Estimates, from a fitted model

# ML-estimated highest phonon frequency [wavenumbers]; ML-estimated atomic volume [Å³]; ML-estimated formation enthalpy per atom [eV/atom]; ML-estimated Debye temperature [K]; ML-estimated thermal expansion coefficient α [10⁻⁶/K]
AsC3Cl11NO3 1722, 23.6, -0.54, 156, 31.7
F6MnTl2 583, 16.34, -2.30, 163, 26.5
MgBrS 470, 23.9, -1.43, 243, 20.6
Ba2CdW0.94Ta0.06O6 849, 14.55, -2.65, 345, 9.6
LiFeH2PdO5 1556, 8.89, -1.28, 477, 13.1
Br4K2Te 201, 35.6, -1.28, 137, 40.4
Fe3O6Si2 977, 10.95, -2.24, 516, 9.1
Gd3Si2H9O13 2577, 9.51, -2.38, 451, 12.7